Calculated results with some random noise added

approximate HSE06 gives the In_Hf substitutional defect with the Ba_Hf substitutional defect as its nearest neighbour in monoclinic HfO2 (remark: the host may rearrange around Ba_Hf–In_Hf(0); the host may rearrange around Ba_Hf(+1); a lower state of Ba_Hf(+1) may be missing) a defect-pair binding energy for Ba_Hf(+1) + In_Hf(-1) → Ba_Hf–In_Hf(0) of 0.97 eV.